Output of a DFT surrogate for materials that may not exist (not simulated directly):

ML-r2SCAN predicts that Pt5Ga in Cmmm has an ε″ (interband, 3 eV) of 14.2.
ML-r2SCAN predicts that Ag2BiLuS4 in P2/m has an elastic stiffness C12 of 50 GPa.
ML-r2SCAN predicts that Ag3F5 in C2/m has an intensity reflection coefficient at 633 nm of 17.4 %.
ML-r2SCAN gives Li2CdSiO4 in Pmn2_1 a maximum polar-mode LO frequency ω_LO of 981 cm^-1.